YPt4MgGa2 [R-3m] by ML-r2SCAN → reflectance at 450 nm 51.8 %
Zr6ZnGa5Ni6Mo3 [R3] by ML-r2SCAN → reflectance at 450 nm 53.5 %
BaAuSi2Ga [Imm2] by ML-r2SCAN → reflectance at 450 nm 53.3 %
Sr8PdIn2 [C2/m] by ML-r2SCAN → reflectance at 450 nm 48.8 %
La4SnAs2Se [P2/m] by ML-r2SCAN+rVV10 → reflectance at 450 nm 32.6 %
Ca5Ga2Al3Sn [P-6m2] by ML-r2SCAN → reflectance at 450 nm 53.9 %
Ce2Ru2NP2 [C2/m] by ML-r2SCAN → reflectance at 450 nm 47.2 %
TaAs2Ga3 [Cmcm] by ML-r2SCAN → reflectance at 450 nm 52.0 %